Predictions of a model fitted to DFT for materials that may not exist (not calculations):

ML-r2SCAN+rVV10 run on melt-quenched amorphous Si₀.₇₃Ca₀.₁₄Ta₀.₁₃O₁.₄N₀.₃₅ (remark: a learned potential made the glass) finished: formation energy = -2.61 eV/atom
ML-r2SCAN+rVV10 run on melt-quenched amorphous (B₂O₃)₀.₅₃₄(Y₂O₃)₀.₁₆₁(SiO₂)₀.₃₀₅ (remark: a learned potential made the glass) finished: formation energy = -2.89 eV/atom
ML-r2SCAN run on a-Co₈₂B₈C₁₀ (remark: a learned potential made the glass) finished: formation energy = 0.17 eV/atom
ML-r2SCAN+rVV10 run on amorphous Si38Ti29W22Nb11 oxide (remark: a learned potential made the glass) finished: formation energy = -2.80 eV/atom
ML-r2SCAN+rVV10 run on melt-quenched amorphous (In₂O₃)₀.₂₆₂(ZnO)₀.₄₁₃(Al₂O₃)₀.₁₇₅(Ga₂O₃)₀.₁₅₁ (remark: a learned potential made the glass) finished: formation energy = -2.09 eV/atom
ML-r2SCAN+rVV10 run on amorphous In57Te43 (remark: a learned potential made the glass) finished: formation energy = -0.22 eV/atom
ML-r2SCAN+rVV10 run on melt-quenched amorphous Si₂₁C₅₄N₁₁H₁₄ (at.%, mass density 2.609 g cm⁻³) (remark: a learned potential made the glass) finished: formation energy = 0.10 eV/atom
ML-r2SCAN run on amorphous Co88Zr6Cr6 (remark: a learned potential made the glass) finished: formation energy = 0.10 eV/atom
ML-r2SCAN run on a-Co₈₈B₄P₈ (remark: a learned potential made the glass) finished: formation energy = 0.03 eV/atom
ML-r2SCAN+rVV10 run on melt-quenched amorphous As₁₈Te₄₂Se₂₀S₂₀ (remark: a learned potential made the glass) finished: formation energy = 0.06 eV/atom
ML-r2SCAN run on amorphous Ni85Sc15 (remark: a learned potential made the glass) finished: formation energy = -0.12 eV/atom
ML-r2SCAN run on a-Fe₃₀Al₂₉Co₁₄B₂₇ (remark: a learned potential made the glass) finished: formation energy = -0.10 eV/atom
ML-r2SCAN run on a-Ga₇₈Ta₁₄Zr₈ (remark: a learned potential made the glass) finished: formation energy = -0.04 eV/atom
ML-r2SCAN+rVV10 run on melt-quenched amorphous (ZrO₂)₀.₇₂₇(Nb₂O₅)₀.₁₃₆(HfO₂)₀.₁₃₆ (remark: a learned potential made the glass) finished: formation energy = -3.46 eV/atom
ML-r2SCAN+rVV10 run on melt-quenched amorphous (ZnO)₀.₆₄₉(Ga₂O₃)₀.₂₈₄(In₂O₃)₀.₀₆₈ (remark: a learned potential made the glass) finished: formation energy = -1.78 eV/atom
ML-r2SCAN+rVV10 run on melt-quenched amorphous Ge₂₁As₃₁Te₃₇Se₁₁ (remark: a learned potential made the glass) finished: formation energy = 0.05 eV/atom